Surrogate-model predictions

Formula, Space group, System, Method, Remark, Result
wurtzite AlN, -, In at an Al site next to the N vacancy, surrogate HSE06, shallow levels aren't counted, +2/+1 thermodynamic level (from VBM) 0.79 eV
α-Al2O3, -, Mo_Al substitutional defect with the Zn_Al substitutional defect as its nearest neighbour, surrogate HSE06, shallow levels aren't counted, ε(-2/-3) above the valence band maximum 7.97 eV
β-Ga2O3, -, Cl_O substitutional defect paired with Na occupying one Ga site at nearest-neighbour distance, surrogate HSE06, shallow levels aren't counted, transition level for +1/0 relative to the VBM 0.95 eV
monoclinic ZrO2, P21/c, complex of Ba replacing a Zr atom and a N atom at an interstitial site, ML-estimated HSE06, shallow levels aren't counted, ε(+3/+2) referenced to the valence band edge 0.99 eV
monoclinic HfO2, -, Cd atom occupying a Hf site next to substitutional Sr on the Hf sublattice, surrogate HSE06, shallow levels aren't counted, transition level above valence band (-1/-2) 1.16 eV
InGaZnO4, P2/m, "nearest-neighbour configuration of P on the Ga sublattice and Hf occupying one Zn site, an ordered alloy", ML-estimated HSE06, shallow levels aren't counted, (+4/+2) level measured from the valence band maximum 2.27 eV
"Hf0.5Zr0.5O2 in hafnia's polar orthorhombic form, with Hf and Zr in alternate (001) planes", -, Ge on Zr's site next to Se on O's site, surrogate HSE06, shallow levels aren't counted, energy of the +2/0 transition above the valence band top 1.86 eV
β-Si3N4, -, La at a site normally held by Si paired with Si on the N sublattice at nearest-neighbour distance, estimated HSE06, shallow levels aren't counted, energy of the +2/+1 transition above the valence band top 1.75 eV